Surrogate-model predictions

| formula | symmetry | system | theory | remark | result |
|---|---|---|---|---|---|
| α-quartz SiO2 | - | vacancy of O next to interstitial Cu | ML-predicted HSE06 | shallow levels aren't counted | location of ε(0/-1) above the valence band edge 6.13 eV |
| fluorite CeO2 | - | single As atom replacing Ce paired with an extra Cu atom between lattice sites at nearest-neighbour distance | surrogate HSE06 | shallow levels aren't counted | E(+3/+2) − E_VBM 1.66 eV |
| hafnon, HfSiO4 | - | Mg-on-Si substitution in the first coordination shell of the Fe_Si substitutional defect | ML-predicted HSE06 | shallow levels aren't counted | thermodynamic -3/-4 level above the valence band 5.53 eV |
| bixbyite Y2O3 | - | gallium replacing an yttrium atom beside arsenic replacing an oxygen atom | ML-estimated HSE06 | shallow levels aren't counted | (-1/-3) level measured from the valence band maximum 5.46 eV |
| zinc-blende GaAs | - | Sn_Ga-Ti_Ga complex | ML-estimated HSE06 | shallow levels aren't counted | +2/+1 ionization level above the VBM 0.41 eV |
| Hf0.5Zr0.5O2 in hafnia's polar orthorhombic form, with Hf and Zr in alternate (001) planes | - | nearest-neighbour configuration of a single Mn interstitial and the As-on-O substitution | estimated HSE06 | shallow levels aren't counted | transition level above valence band (-2/-3) 5.45 eV |
| silicon | - | nearest-neighbour pair of substitutional Pd on the Si site and the Na_i defect | ML-predicted HSE06 | shallow levels aren't counted | position of the +1/0 level above the VBM 0.52 eV |
| θ-Al2O3 | C2/m | interstitial Co paired with Ag substituting for Al at nearest-neighbour distance | surrogate HSE06 | shallow levels aren't counted | position of the +1/0 level above the VBM 1.29 eV |
| rutile GeO2 | P42/mnm | C_i-O_i pair | surrogate HSE06 | shallow levels aren't counted | E(0/-1) − E_VBM 3.42 eV |
| β-Si3N4 | - | Ge on Si's site next to Li on Si's site | surrogate HSE06 | shallow levels aren't counted | ε(-2/-3) above the valence band maximum 2.55 eV |
| wurtzite ZnO | - | complex of aluminum in place of one zinc atom and tantalum on the zinc site | surrogate HSE06 | shallow levels aren't counted | ε(+3/+2) above the valence band maximum 1.77 eV |
| InGaZnO4 | P2/m | As on In's site next to W on Zn's site, an ordered alloy | ML-estimated HSE06 | shallow levels aren't counted | (+3/+2) level measured from the valence band maximum 2.13 eV |